Estimates from a network trained on simulations (not calculations).

| compound | symmetry | system | method | remark | result |
|---|---|---|---|---|---|
| Ca2Al2O5 | Fmmm | N on O's site, in the growth that favours it most | ML-r2SCAN with HSE06 band edges | further charges may be stable | E_form (E_F at midgap) 1.62 eV |
| LaZn4/germanium(110) | - | - | ML-DFT (r2SCAN) | - | interfacial energy per unit area (γ_int) 0.17 J m-2 |
| Rb2PtH4 | No. 136 | platinum vacancy, in the growth environment that most promotes this defect | ML-r2SCAN with HSE06 band edges | further charges may be stable | E_form (E_F at midgap) 1.90 eV |
| a-B2O3–Al2O3–TeO2 (55.6 mol% B2O3, 15.4 mol% Al2O3, 29.1 mol% TeO2) | - | - | ML-r2SCAN+rVV10 | a learned potential made the glass | ρ 2.91 g/cm^3 |
| In2Ge3N4 | No. 166 | - | ML-r2SCAN, quasi-harmonic to first order | - | mean linear thermal expansion coefficient at 300 K from r2SCAN 9.7 ×10⁻⁶ K⁻¹ |
| C7H7NO3 | No. 2 | - | ML-r2SCAN+rVV10 | - | E_f -0.32 eV per atom |
| LuYGe2 | Amm2 | (100) surface | ML-DFT (PBEsol) | - | E_vac − E_F 3.00 eV |
| LiMgSn2Ta3WO16 | No. 113 | - | ML-DFT (r2SCAN) | - | conduction-band effective mass 1.59 m₀ |